Predictions of a model fitted to DFT for real and hypothetical materials (not calculations).

Ag6SnWS8(100) surface (F-43m, cubic) (from the bulk band edges) was studied in ML-HSE, where its IP equals 5.54 eV.
Within ML-r²SCAN, the (001) surface of Pb2As3O6I (P21/m) (from the bulk band edges) is found to have an IP of 6.12 eV.
Within ML-r²SCAN, Sr2PN3(10-10) surface (P63/mmc, hexagonal) (from the bulk band edges) is found to have an IP of 2.31 eV.
SrBa2O3(110) surface (I213, cubic) (from the bulk band edges) was studied in ML-r²SCAN+rVV10, where its IP equals 3.40 eV.